According to ML-HSE06, RaNi3(CO3)4 (space group P-1) has an estimated bandgap of 5.08 eV.

At the ML-HSE06 level, HgAu2F12 (space group R-3) shows an estimated bandgap of 3.68 eV.